Surrogate-model predictions

According to estimated r²SCAN+rVV10, the Ti<sub>5</sub>Se<sub>4</sub>(100) (I4/m)/bismuth(01-12) (R-3m) interface has a work of separation of 0.74 J/m². At the estimated r²SCAN+rVV10 level, the gold(111) (Fm-3m)/Co<sub>2</sub>FeAl(111) (Fm-3m) interface shows a work of separation of 3.19 J/m². At the estimated r²SCAN+rVV10 level, Fd-3m YRh2(100) on I-4 ZnAl2Se4(100) (remark: this method failed a lab check: work of separation) shows a work of separation of 2.07 J/m². At the estimated r²SCAN+rVV10 level, the tin(100) (I4<sub>1</sub>/amd)/silicon(111) (Fd-3m) interface (remark: this method failed a lab check: work of separation) shows a work of separation of 1.9 J/m². At the estimated r²SCAN+rVV10 level, the Ti<sub>2</sub>InN(0001) (P6<sub>3</sub>/mmc)/Gd<sub>3</sub>BiO<sub>3</sub>(20-1) (C2/m) interface (remark: this method failed a lab check: work of separation) shows a work of separation of 2.99 J/m². According to estimated r²SCAN+rVV10, the antimony(0001) (R-3m)/calcium orthostannate (010) (Pbam) interface (remark: this method failed a lab check: work of separation) has a work of separation of 0.55 J/m². At the estimated r²SCAN+rVV10 level, the thulium(0001) (P6<sub>3</sub>/mmc)/indium(101) (I4/mmm) interface shows a work of separation of 2.4 J/m². At the estimated r²SCAN+rVV10 level, the cobalt(111) (Fm-3m)/pentatitanium trisilicide (10-11) (P6<sub>3</sub>/mcm) interface shows a work of separation of 4.09 J/m². At the estimated r²SCAN+rVV10 level, the Ni<sub>3</sub>Ge(110) (Pm-3m)/hafnium tritelluride (001) (P2<sub>1</sub>/m) interface shows a work of separation of 2.01 J/m². At the estimated r²SCAN+rVV10 level, R-3m PdCoO2(0001) on P63/mmc Hf(10-11) shows a work of separation of 6.03 J/m². According to estimated r²SCAN+rVV10, the sodium fluoride (100) (Fm-3m)/tin dioxide (110) (P4<sub>2</sub>/mnm) interface has a work of separation of 1 J/m². At the estimated r²SCAN+rVV10 level, the iridium(110) (Fm-3m)/rubidium telluride (111) (Fm-3m) interface (remark: this method failed a lab check: work of separation) shows a work of separation of 1.09 J/m². At the estimated r²SCAN+rVV10 level, the YPd<sub>3</sub>(111) (Pm-3m)/gold(I) bromide (001) (P4<sub>2</sub>/ncm) interface (remark: this method failed a lab check: work of separation) shows a work of separation of 0.88 J/m². According to estimated r²SCAN+rVV10, P-6m2 MoP(10-11) on Cmcm NiB(110) has a work of separation of 3.57 J/m². According to estimated r²SCAN+rVV10, the Ta<sub>3</sub>Al<sub>2</sub>C(110) (P4<sub>1</sub>32)/barium oxide (100) (Fm-3m) interface (remark: this method failed a lab check: work of separation) has a work of separation of 1.77 J/m². At the estimated r²SCAN+rVV10 level, the Ba<sub>3</sub>SnO(110) (Pm-3m)/rhodium(110) (Fm-3m) interface shows a work of separation of 1.91 J/m². According to estimated r²SCAN+rVV10, the RbSmO<sub>2</sub>(0001) (R-3m)/barium calcium tungstate (101) (I4/m) interface has a work of separation of 0.96 J/m². At the estimated r²SCAN+rVV10 level, the YNi<sub>2</sub>(100) (Fd-3m)/cesium hexachlorostannate (100) (Fm-3m) interface (remark: this method failed a lab check: work of separation) shows a work of separation of 2.03 J/m². At the estimated r²SCAN+rVV10 level, the palladium silicide (0001) (P-62m)/manganese arsenide (10-11) (P6<sub>3</sub>/mmc) interface shows a work of separation of 2.17 J/m². At the estimated r²SCAN+rVV10 level, Fm-3m Ac(111) on P63/mmc Ta2AlC(0001) shows a work of separation of 3.02 J/m². At the estimated r²SCAN+rVV10 level, I4/mmm HfH2(101) on P63/mmc K3As(0001) (remark: this method failed a lab check: work of separation) shows a work of separation of 0.45 J/m². According to estimated r²SCAN+rVV10, the NbRu(110) (P4/mmm)/Rb<sub>2</sub>CaH<sub>4</sub>(001) (I4/mmm) interface (remark: this method failed a lab check: work of separation) has a work of separation of 1.01 J/m². At the estimated r²SCAN+rVV10 level, P6/mmm YGa2(0001) on Fddd TiSi2(001) shows a work of separation of 2.51 J/m². At the estimated r²SCAN+rVV10 level, Sn(100) on BaO(110) (rock salt structure) (remark: this method failed a lab check: a work of adhesion's change between two substrates) shows a work of separation of 1.02 J/m². According to estimated r²SCAN+rVV10, the Ta<sub>2</sub>Ni(101) (I4/mcm)/AlGaN<sub>2</sub>(010) (Pmc2<sub>1</sub>) [wurtzite (10-10)] interface (remark: this method failed a lab check: work of separation) has a work of separation of 3.15 J/m². At the estimated r²SCAN+rVV10 level, the titanium(10-11) (P6<sub>3</sub>/mmc)/K<sub>2</sub>PtS<sub>2</sub>(011) (Immm) interface (remark: this method failed a lab check: work of separation) shows a work of separation of 1.36 J/m². According to estimated r²SCAN+rVV10, the scandium monosilicide (111) (Cmcm)/iridium(111) (Fm-3m) interface has a work of separation of 4.43 J/m². According to estimated r²SCAN+rVV10, the FeAl<sub>6</sub>(100) (Cmcm)/titanium carbide (100) (Fm-3m) interface has a work of separation of 2.59 J/m². According to estimated r²SCAN+rVV10, the Ti<sub>8</sub>Se<sub>3</sub>(001) (C2/m)/sodium(110) (Im-3m) interface has a work of separation of 0.97 J/m². According to estimated r²SCAN+rVV10, Fd-3m LaMg2(111) on Pnma BaCO3(001) (remark: this method failed a lab check: work of separation) has a work of separation of 0.87 J/m². At the estimated r²SCAN+rVV10 level, the aluminum fluoride (01-12) (R-3c)/silver metagermanate (010) (P2<sub>1</sub>2<sub>1</sub>2<sub>1</sub>) interface shows a work of separation of 1.02 J/m². At the estimated r²SCAN+rVV10 level, Cmcm ScSi(001) on Pnma Li3PO4(100) (remark: this method failed a lab check: work of separation) shows a work of separation of 1.06 J/m².